Properties predicted by machine learning (not simulated directly):

Crystal; Functional; Density [g/cm³]
amorphous As44Te35Se21; an ML model of a learned potential; 4.9
amorphous (Al2O3)0.336(SiO2)0.571(La2O3)0.093; an ML model of a learned potential; 3.1
amorphous (SiO2)0.764(Al2O3)0.124(MgO)0.056(SrO)0.056; an ML model of a learned potential; 2.4
amorphous Ge29Si28As8Te35; an ML model of a learned potential; 4.6
amorphous Si0.37Y0.31Al0.24Ti0.08O0.86N0.58; an ML model of a learned potential; 3.8
amorphous Mg50Si43La7 oxynitride with 33% N; an ML model of a learned potential; 3.2
amorphous Al56Si29Mg15 oxide; an ML model of a learned potential; 2.7
amorphous (Al2O3)0.639(SiO2)0.361; an ML model of a learned potential; 2.8
amorphous Ga25Si17Te58; an ML model of a learned potential; 4.6
amorphous Si6As41Se53 (at.%); an ML model of a learned potential; 4.0
amorphous Si84Y16 oxynitride with 7% N; an ML model of a learned potential; 2.7
amorphous (SiO2)0.919(Ta2O5)0.081; an ML model of a learned potential; 2.9
amorphous (Ta2O5)0.309(SiO2)0.561(Al2O3)0.129; an ML model of a learned potential; 4.4
amorphous (Ta2O5)0.575(SiO2)0.425; an ML model of a learned potential; 5.4
amorphous Si0.7Ta0.3O1.31N0.56; an ML model of a learned potential; 4.2
amorphous Ge26Se74 (at.%); an ML model of a learned potential; 3.9
amorphous Al59Sr41 oxynitride with 9% N; an ML model of a learned potential; 3.6
amorphous (SiO2)0.701(La2O3)0.299; an ML model of a learned potential; 4.4
amorphous Ge36As28S36 (at.%); an ML model of a learned potential; 3.9
amorphous (SiO2)0.726(La2O3)0.178(Al2O3)0.096; an ML model of a learned potential; 3.6
amorphous As14Si11Ge8Te34Se33; an ML model of a learned potential; 4.4
amorphous Si33Al24La24Mg19 oxide; an ML model of a learned potential; 3.7
amorphous (SiO2)0.889(Al2O3)0.072(Y2O3)0.039; an ML model of a learned potential; 2.4
amorphous (TeO2)0.87(Sc2O3)0.13; an ML model of a learned potential; 4.5